Surrogate-model predictions

Calculations on Hf on Pd's site in PdSeO3 in P21/m with ML-r2SCAN+rVV10 with HSE06 band edges (remark: further charges may be stable) yield a (0/+) thermodynamic transition level above the valence band edge of 1.5 eV.

With ML-r2SCAN, we obtain for Al in W at 800 K a ΔG_seg at grain boundaries of -0.5 eV.

Calculations on V3Ni10Ge2Sb3 in P1 with ML-PBEsol yield a bulk resistivity at room temperature of 132 μΩ·cm.

Calculations on a-ZrO2 with a crystalline W3VC4 metal gate with ML-r2SCAN (remark: a learned potential made the glass) yield an unrelaxed work of separation of 1.6 J m⁻².

With ML-r2SCAN, we obtain for Y12Al17Ge6Mo6C9 in C2/c a B0 of 120 GPa.

Calculations on Ba2Mg6Ge3 in P-62m with ML-r2SCAN yield a formation energy of -0.4 eV per atom.

With ML-r2SCAN on a learned potential's paths, we obtain for silicon interstitial migration in Tb6InSi2 in Immm (path: the easiest) a migration energy of 1.2 eV.

Calculations on Dy3Zn3Bi4 in I-43d with ML-r2SCAN yield a formation energy of -0.5 eV per atom.

With ML-r2SCAN, we obtain for LaPa3N6 in P21/m a formation energy of -1.9 eV per atom.

With ML-r2SCAN, we obtain for Cu3AgP8 in P21/c (remark: without LO-TO splitting) a highest phonon wavenumber at q = 0 (without LO–TO splitting) of 487 cm-1.

Calculations on (HfO2)0.636(Al2O3)0.156(PbO)0.208 glass with ML-r2SCAN+rVV10 (remark: a learned potential made the glass) yield a Young's modulus E of 110 GPa.

With ML-r2SCAN, we obtain for LiNdP4O12 in P21 a shear modulus of 38 GPa.